{"formula": "PThTe", "sg": "Cm", "xc": "ML-r2SCAN+rVV10", "remark": "probably metallic, and in good metals electrons carry most of the heat", "minimum lattice thermal conductivity [W/(m K)]": 0.464}
{"formula": "Y3AlSb4", "sg": "Amm2", "xc": "ML-r2SCAN+rVV10", "remark": "probably metallic, and in good metals electrons carry most of the heat", "minimum lattice thermal conductivity [W/(m K)]": 0.572}
{"formula": "SrCaNi8B2", "sg": "P6/mmm", "xc": "ML-r2SCAN", "remark": "probably metallic, and in good metals electrons carry most of the heat", "minimum lattice thermal conductivity [W/(m K)]": 1.25}
{"formula": "LaNiPd", "sg": "Imma", "xc": "ML-r2SCAN", "remark": "probably metallic, and in good metals electrons carry most of the heat", "minimum lattice thermal conductivity [W/(m K)]": 0.627}
{"formula": "GaSb2O5", "sg": "C2/c", "xc": "ML-r2SCAN+U", "minimum lattice thermal conductivity [W/(m K)]": 0.791}
{"formula": "Ce7NdMn14Al2Te16", "sg": "P4/mmm", "xc": "ML-r2SCAN", "remark": "probably metallic, and in good metals electrons carry most of the heat", "minimum lattice thermal conductivity [W/(m K)]": 0.497}
{"formula": "TlSeBr", "sg": "Pnma", "xc": "ML-r2SCAN+rVV10", "minimum lattice thermal conductivity [W/(m K)]": 0.254}
{"formula": "YbGaZn", "sg": "P63/mmc", "xc": "ML-r2SCAN", "remark": "probably metallic, and in good metals electrons carry most of the heat", "minimum lattice thermal conductivity [W/(m K)]": 0.620}